{"compound": "R-3m PdCoO2(0001) on P42/mnm MgSb2O6(101)", "method": "ML-r2SCAN+rVV10", "remark": "this method failed a lab check", "work of separation per unit area [J m-2]": 2.69}
{"compound": "film of hexagonal ZrNi3 (0001) on fcc Cu (111), coincidence cell 2", "method": "ML-r2SCAN+rVV10", "remark": "this method failed a lab check", "work of separation per unit area [J m-2]": 3.86}
{"compound": "film of tetragonal Sr3SiO5 (110) on hexagonal Hf3Al3C5 (0001)", "method": "ML-r2SCAN+rVV10", "remark": "this method failed a lab check", "work of separation per unit area [J m-2]": 1.69}
{"compound": "film of hexagonal Sc2O2S (0001) on hexagonal InGaO3 (0001)", "method": "ML-r2SCAN+rVV10", "remark": "this method failed a lab check", "work of separation per unit area [J m-2]": 1.26}
{"compound": "film of WC-type ZrTe (10-10) on hexagonal Nb2AlC (0001)", "method": "ML-r2SCAN+rVV10", "remark": "this method failed a lab check", "work of separation per unit area [J m-2]": 2.51}
{"compound": "P2/c YTaO4(001) on I4/mmm Ba4Sb2O(001)", "method": "ML-r2SCAN+rVV10", "remark": "this method failed a lab check", "work of separation per unit area [J m-2]": 0.75}
{"compound": "film of rhombohedral Ni3S2 (10-11) on trigonal CaSb2O6 (11-20)", "method": "ML-r2SCAN+rVV10", "remark": "this method failed a lab check", "work of separation per unit area [J m-2]": 1.09}
{"compound": "film of hexagonal BaNiO3 (10-10) on cubic BP (110)", "method": "ML-r2SCAN+rVV10", "remark": "this method failed a lab check", "work of separation per unit area [J m-2]": 0.51}
{"compound": "film of bcc Na (100) on hexagonal MoTe2 (0001), coincidence cell 2", "method": "ML-r2SCAN+rVV10", "remark": "this method failed a lab check", "work of separation per unit area [J m-2]": 0.53}
{"compound": "film of body-centered tetragonal In (101) on cubic TiN (100)", "method": "ML-r2SCAN+rVV10", "remark": "this method failed a lab check", "work of separation per unit area [J m-2]": 0.95}
{"compound": "film of tetragonal CaO2 (001) on α-B6O (0001)", "method": "ML-r2SCAN+rVV10", "remark": "this method failed a lab check", "work of separation per unit area [J m-2]": 4.23}
{"compound": "P-3m1 Cs2PtC2(10-10) on C2/m Lu2Si2O7(010)", "method": "ML-r2SCAN+rVV10", "remark": "this method failed a lab check", "work of separation per unit area [J m-2]": 0.98}
{"compound": "film of bcc Mo (100) on cubic SrHg (100), coincidence cell 4", "method": "ML-r2SCAN+rVV10", "remark": "this method failed a lab check", "work of separation per unit area [J m-2]": 2.48}
{"compound": "film of cubic SrTiO3 (100) on orthorhombic BeSiN2 (010)", "method": "ML-r2SCAN+rVV10", "remark": "this method failed a lab check", "work of separation per unit area [J m-2]": 2.38}
{"compound": "film of tetragonal YSi2 (103) on hexagonal Ta2GaC (0001)", "method": "ML-r2SCAN+rVV10", "remark": "this method failed a lab check", "work of separation per unit area [J m-2]": 3.76}
{"compound": "film of orthorhombic ScGe2 (010) on X1-La2SiO5 (010)", "method": "ML-r2SCAN+rVV10", "remark": "this method failed a lab check", "work of separation per unit area [J m-2]": 1.09}
{"compound": "film of tetragonal LuVO4 (100) on cubic C (111)", "method": "ML-r2SCAN+rVV10", "remark": "this method failed a lab check", "work of separation per unit area [J m-2]": 2.10}
{"compound": "Pm-3m LaZn(110) on Pmc21 AlInN2(100) [wurtzite (11-20)]", "method": "ML-r2SCAN+rVV10", "remark": "this method failed a lab check", "work of separation per unit area [J m-2]": 2.51}
{"compound": "film of orthorhombic PtF4 (010) on antiperovskite Na3OCl (100)", "method": "ML-r2SCAN+rVV10", "remark": "this method failed a lab check", "work of separation per unit area [J m-2]": 1.83}
{"compound": "film of tetragonal BiOBr (001) on rhombohedral Bi2Te3 (0001)", "method": "ML-r2SCAN+rVV10", "remark": "this method failed a lab check", "work of separation per unit area [J m-2]": 0.24}
{"compound": "film of monoclinic Cu2SiS3 (010) on fcc Au (111)", "method": "ML-r2SCAN+rVV10", "remark": "this method failed a lab check", "work of separation per unit area [J m-2]": 1.08}
{"compound": "film of cubic AuZn (110) on tetragonal V3B2 (100)", "method": "ML-r2SCAN+rVV10", "remark": "this method failed a lab check", "work of separation per unit area [J m-2]": 3.71}
{"compound": "film of orthorhombic TiGe2 (111) on hexagonal NbN (10-11)", "method": "ML-r2SCAN+rVV10", "remark": "this method failed a lab check", "work of separation per unit area [J m-2]": 3.13}
{"compound": "film of cubic PbTiO3 (110) on tetragonal ZrO2 (001), coincidence cell 2", "method": "ML-r2SCAN+rVV10", "remark": "this method failed a lab check", "work of separation per unit area [J m-2]": 1.83}